Estimated by a model fitted to DFT

[surrogate HSE06] cubic GaP, S_P-V_Ga complex (remark: shallow levels aren't counted): location of ε(+1/0) above the valence band edge = 0.01 eV
[surrogate r2SCAN] TiSi2 (Fddd), iodine migration by the vacancy mechanism, C54, on Ti's site, paired with a vacancy of Ti: migration energy = 4.36 eV
[estimated HSE06] crystalline InGaZnO4, with Ga and Zn ordered in rows, vacancy on the Zn site beside K in place of one In atom: binding energy (positive if they attract) (K_In(-2) + v_Zn(+1) → K_In–v_Zn(-1)) = 1.62 eV
[ML-HSE06] silicon, Ag on the Si sublattice adjacent to the Se_Si substitutional defect (remark: shallow levels aren't counted): transition level below conduction band (+2/+1) = 1.12 eV